Neural-network predictions for real and hypothetical materials (not calculations)

Within ML-r²SCAN, ZrZn$_{2}$Ag$_{6}$PdAu$_{2}$ in Pm is found to have a θ$_{Debye}$ of 218 K.
Mg$_{2}$ZrPd in F$\bar{4}$3m was studied in ML-r²SCAN, where its θ$_{Debye}$ equals 363 K.
V$_{12}$PtGe$_{3}$ in Pmmm was studied in ML-r²SCAN, where its θ$_{Debye}$ equals 491 K.
Y$_{2}$Pd$_{4}$InGa in C2/m was studied in ML-r²SCAN, where its θ$_{Debye}$ equals 250 K.
Within ML-r2SCAN+rVV10, MnCl$_{2}$ in P2$_{1}$/c is found to have a θ$_{Debye}$ of 244 K.
Within ML-r2SCAN+rVV10, In7Sn2Bi7Sb in Immm is found to have a θ$_{Debye}$ of 132 K.
Within ML-r²SCAN, O3GaBi3 in Imm2 is found to have a θ$_{Debye}$ of 191 K.
Within ML-r²SCAN, Y$_{2}$Cu$_{2}$S$_{3}$ in R$\bar{3}$m is found to have a θ$_{Debye}$ of 342 K.
Tm15S22 in C2/m was studied in ML-r²SCAN, where its θ$_{Debye}$ equals 297 K.
Within ML-r²SCAN, Sc$_{12}$AlSi$_{2}$Mo$_{2}$N in R3m is found to have a θ$_{Debye}$ of 418 K.
BaC$_{4}$In$_{5}$ in P4/mmm was studied in ML-r²SCAN, where its θ$_{Debye}$ equals 318 K.
Within ML-r²SCAN, Ni2Fe4AlGe in R-3m is found to have a θ$_{Debye}$ of 442 K.
Within ML-r²SCAN, Ca2In3Sn in Pmm2 is found to have a θ$_{Debye}$ of 172 K.
ScV5 in Cmmm was studied in ML-r²SCAN, where its θ$_{Debye}$ equals 398 K.
Within ML-r²SCAN, GdRu$_{4}$Sn$_{4}$Sb$_{2}$ in I$\bar{4}$2m is found to have a θ$_{Debye}$ of 328 K.
Within ML-r²SCAN, V$_{4}$Mn$_{3}$Co in Pmmm is found to have a θ$_{Debye}$ of 513 K.